| Compound | Space group | Functional | ρ(300 K) [micro-ohm cm] |
|---|---|---|---|
| Ca₂LaTa₂Ti₄N₉ | Pmn2₁ | ML-r2SCAN | 66 |
| TiAl₃Ge₃Ir₂ | P222₁ | ML-r2SCAN | 79 |
| SiGe3Pd4Pt8 | P-3 | ML-PBEsol + spin-orbit coupling | 41.0 |
| Ca₅Ni₆ | Cmmm | ML-r2SCAN | 19.4 |
| SrScPd₂ | P4/mmm | ML-PBEsol | 11.3 |
| LaCo₈P₅ | Pmmn | ML-PBEsol | 108 |
| Hg₆Si₂N | Fm3̄m | ML-r2SCAN | 52 |
| Ni₃ZnInAl | P6̄m2 | ML-r2SCAN | 8.1 |
| Y₂PtGe₆ | Amm2 | ML-r2SCAN | 41.7 |
| Ni₃Sn | P6₃/mmc | ML-r2SCAN | 10.5 |
| LaWN₂ | Pnma | ML-r2SCAN | 67 |
| Zr₂V₂C₃ | R3̄m | ML-PBEsol | 22.7 |
| Ca₅Mg₅Ti₂Al₁₀ | P1 | ML-r2SCAN | 64 |
| PrPdSr | P6̄2m | ML-r2SCAN | 100 |
| Bi₅Sb₃As | I4/mmm | ML-r2SCAN | 33.5 |
| MgCo2P | P63/mmc | ML-r2SCAN | 23.1 |
| Pa₂F | C222 | ML-r2SCAN | 62 |
| Zr2TiC3 | I4/m | ML-r2SCAN | 20.7 |
| Sm₂Al₃Ge₄ | Cmce | ML-r2SCAN | 38.7 |
| La₂Rh₃CuSn₄ | C2/c | ML-r2SCAN | 50 |
| ordered La₂Mg₀.₂₅Zn₀.₇₅Ag | P6̄m2 | ML-r2SCAN | 153 |
| Zr₄V₂Ga₃W₄C₆ | P31m | ML-r2SCAN | 45.3 |
| Ca11Sb10 | I4/mmm | ML-PBEsol | 90 |
| CrNi₂Te₆ | P222₁ | ML-r2SCAN | 80 |
| Ta3MnB7 | Cmcm | ML-r2SCAN | 31.2 |
| Cs₂H | P3̄m1 | ML-r2SCAN | 32.1 |
| HfZn₃ | P6₃/mmc | ML-PBEsol + spin-orbit coupling | 26.7 |
| CaAgIn | Imm2 | ML-r2SCAN | 24.1 |
| PbPt4Cd3O8 | R-3m | ML-r2SCAN | 25.6 |
| Zr₂TaV₃N₂ | Cmmm | ML-r2SCAN | 27.9 |
| Sr2Cu3Ge5 | Ibam | ML-r2SCAN | 30.4 |
| Fe5Co2Ni3Ge5 | Pm | ML-r2SCAN | 48 |